Estimates, from a fitted model

Table. ML-estimated electrical resistivity [μΩ cm].
lanthanum cerium telluride (La₀.₂Ce₀.₈Te): 195
intermetallic Ta₀.₅₅Mo₀.₄₅: 10.0
PdRuO2: 16.5
strontium rhodium tin silicide (Sr₃Rh₄Sn₁₂.₈₇Si₀.₁₃): 129
tantalum zinc silicide (Ta₃Zn₄Si₄): 57
Ca2Al6CdGe6: 91
Nb₂GeB: 34.7
CZr₃: 105
intermetallic HfFeSn: 216
praseodymium nickel copper carbide (PrNi₂Cu₂C): 52
intermetallic Ba₂₆Pd₈In₉: 167
RbCo0.7Fe0.3Si: 132
HoNi₂GeB₂: 52
iron tin selenide (Fe₂.₉₅Sn₀.₀₅Se₄): 766
gadolinium platinum boride (GdPtB₂): 99
intermetallic GdPd₃Mn: 35.4
Rb3GdAs6Ir6Pt: 156
BPdSi: 58
Os₁.₁₃C₀.₆N₀.₄: 37.9
europium yttrium germanide (EuYGe): 218
Cr2Te: 327
rhenium molybdenum boride (Re₀.₉₆Mo₀.₀₄B₂): 16.5
Zr3GeSn2: 72
Fe₁.₀₂Mo₀.₈₇Ni₀.₁₁Si₀.₀₃P₀.₉₇: 182